Machine-learning estimates for materials that may not exist.

ML-r²SCAN+rVV10 gives the (100) face of Al4Sb3Se in #139 a surface formation energy of 0.49 J/m2.

ML-r²SCAN+rVV10 gives the (001) surface of GaSiSb in P-42m a surface formation energy of 0.88 J/m2.

ML-r2SCAN predicts that the (110) face of TiPt5Ge in #123 has a surface formation energy of 1.89 J/m2.

ML-r2SCAN predicts that the (010) face of K3TaSe2S2 in #42 has a surface formation energy of 0.21 J/m2.

ML-r²SCAN+rVV10 predicts that the (001) face of SiWO4 in #12 has a surface formation energy of 1.54 J/m2.

ML-r²SCAN+rVV10 gives the (210) face of Ba2Al2O5 in #46 a surface formation energy of 1.06 J/m2.

ML-PBEsol predicts that the (111) face of TaMn2Ni9 in #123 has a surface formation energy of 2.70 J/m2.

ML-r2SCAN predicts that the (2-1-13) face of In2CaSnO6 in #146 has a surface formation energy of 1.35 J/m2.

ML-r2SCAN predicts that the (20-3) surface of Ba15CdO4F24 in Cm has a surface formation energy of 0.37 J/m2.

ML-r2SCAN gives the (211) face of Sr7Pd24HfO32 in #204 a surface formation energy of 1.54 J/m2.

ML-r2SCAN predicts that the (100) surface of TaFeCoBe in F-43m has a surface formation energy of 3.32 J/m2.

ML-r2SCAN gives the (110) face of FeNi3Zn in #12 a surface formation energy of 2.18 J/m2.